Surrogate-model predictions

Q: What does ML-estimated r²SCAN+rVV10 give for Mg(10-11) (P63/mmc) grown on Zn2SnO4(001) (Imma) [spinel (100)] (remark: this method failed a lab check: work of separation)?
A: The W_sep is 1.77 J m-2.

Task: estimate the ML-estimated r²SCAN+rVV10 result for PtSe2(0001) (P-3m1) grown on K3As(0001) (P63/mmc) (remark: this method failed a lab check: work of separation).
Answer: W_sep 0.56 J m-2

Q: What does ML-estimated r²SCAN+rVV10 give for MoB2(10-14) (R-3m) grown on SrSe(100) (Fm-3m) (remark: this method failed a lab check: work of separation)?
A: The W_sep is 0.91 J m-2.

Q: What does ML-estimated r²SCAN+rVV10 give for HfO2(001) (P42/nmc) grown on ScTaO4(010) (P2/c)?
A: The W_sep is 2.2 J m-2.

Task: estimate the ML-estimated r²SCAN+rVV10 result for MoP(0001) (P-6m2) grown on Y2C3(100) (I-43d).
Answer: W_sep 3.15 J m-2

Q: What does ML-estimated r²SCAN+rVV10 give for I4/mcm CoSn2(100) on I4/mmm TiH2(112)?
A: The W_sep is 1.55 J m-2.

Q: What does ML-estimated r²SCAN+rVV10 give for Hf2Si(101) (I4/mcm) grown on Nb2C(100) (Pnma)?
A: The W_sep is 4.21 J m-2.

Q: What does ML-estimated r²SCAN+rVV10 give for TiB(101) (Pnma) grown on Ga(001) (Cmce)?
A: The W_sep is 3.59 J m-2.

Task: estimate the ML-estimated r²SCAN+rVV10 result for Ti6O(10-10) (P-31c) grown on MoO2(001) (P42/mnm).
Answer: W_sep 4.73 J m-2

Q: What does ML-estimated r²SCAN+rVV10 give for Cu2CdSnTe4(001) (I-42m) grown on ZnTe(110) (F-43m)?
A: The W_sep is 0.27 J m-2.

Q: What does ML-estimated r²SCAN+rVV10 give for LaCuO2(01-12) (R-3m) grown on Cu3AsS4(110) (Pmn21)?
A: The W_sep is 0.55 J m-2.

Task: estimate the ML-estimated r²SCAN+rVV10 result for Nb2GaC(0001) (P63/mmc) grown on CaIn2P2(0001) (P63/mmc) (remark: this method failed a lab check: work of separation).
Answer: W_sep 2.91 J m-2

Task: estimate the ML-estimated r²SCAN+rVV10 result for P42/mnm Ti2N(110) on Fm-3m PtSn2(111).
Answer: W_sep 2.83 J m-2

Task: estimate the ML-estimated r²SCAN+rVV10 result for P4/mmm MnIr(112) on Fm-3m Co2FeAl(111).
Answer: W_sep 4.35 J m-2

Q: What does ML-estimated r²SCAN+rVV10 give for P4/mmm MnIr(112) on I4/mcm Ir3Si(101)?
A: The W_sep is 4.61 J m-2.

Task: estimate the ML-estimated r²SCAN+rVV10 result for K(100) (Im-3m) grown on Mo2B(001) (I4/mcm).
Answer: W_sep 1.28 J m-2

Q: What does ML-estimated r²SCAN+rVV10 give for FeNi3(110) (Pm-3m) grown on SiB3(010) (Imma) (remark: this method failed a lab check: work of separation)?
A: The W_sep is 3.85 J m-2.

Task: estimate the ML-estimated r²SCAN+rVV10 result for Ti3AlC(100) (Pm-3m) grown on BaSe(100) (Fm-3m) (remark: this method failed a lab check: work of separation).
Answer: W_sep 0.89 J m-2

Task: estimate the ML-estimated r²SCAN+rVV10 result for I4/mcm Zr2Ni(101) on I41/amd HfSiO4(110) (remark: this method failed a lab check: work of separation).
Answer: W_sep 1.56 J m-2

Q: What does ML-estimated r²SCAN+rVV10 give for La(111) (Fm-3m) grown on CuGaS2(101) (I-42d) (remark: this method failed a lab check: work of separation)?
A: The W_sep is 2.27 J m-2.

Q: What does ML-estimated r²SCAN+rVV10 give for P6/mmm NbB2(0001) on I4/m Ta4N5(100)?
A: The W_sep is 3.86 J m-2.

Q: What does ML-estimated r²SCAN+rVV10 give for LaPt2(110) (Fd-3m) grown on Bi2O2Se(103) (I4/mmm) (remark: this method failed a lab check: work of separation)?
A: The W_sep is 1.89 J m-2.

Task: estimate the ML-estimated r²SCAN+rVV10 result for NiB(110) (Cmcm) grown on KSmS2(10-14) (R-3m) (remark: this method failed a lab check: work of separation).
Answer: W_sep 1.35 J m-2

Q: What does ML-estimated r²SCAN+rVV10 give for F-43m CdTe(110) on Pnma Ca3AsN(100)?
A: The W_sep is 1.18 J m-2.

Task: estimate the ML-estimated r²SCAN+rVV10 result for Ir(100) (Fm-3m) grown on SrGa4O7(100) (C2/c) (remark: this method failed a lab check: work of separation).
Answer: W_sep 2.39 J m-2

Q: What does ML-estimated r²SCAN+rVV10 give for Cd(0001) on a TaC(001) (rock salt structure) substrate (remark: this method has passed no lab check, and failed one on pairs that react)?
A: The W_sep is 1.13 J m-2.

Task: estimate the ML-estimated r²SCAN+rVV10 result for Ti5Te4(110) (I4/m) grown on Th(100) (Fm-3m).
Answer: W_sep 1.69 J m-2

Q: What does ML-estimated r²SCAN+rVV10 give for Zr2Si(001) (I4/mcm) grown on PbS(100) (Fm-3m) (remark: this method failed a lab check: work of separation)?
A: The W_sep is 2.88 J m-2.

Task: estimate the ML-estimated r²SCAN+rVV10 result for NbN(10-10) (P-6m2) grown on CoSn2(110) (I4/mcm).
Answer: W_sep 0.86 J m-2

Task: estimate the ML-estimated r²SCAN+rVV10 result for Pd2B(110) (Pnnm) grown on CsS(011) (Immm) (remark: this method failed a lab check: work of separation).
Answer: W_sep 0.75 J m-2

Q: What does ML-estimated r²SCAN+rVV10 give for Pbcn Rh2S3(100) on P4/nmm ThOS(001)?
A: The W_sep is 0.62 J m-2.

Q: What does ML-estimated r²SCAN+rVV10 give for Im-3m Mo(110) on Cmce Ta3I7(001) (remark: this method failed a lab check: work of separation)?
A: The W_sep is 0.91 J m-2.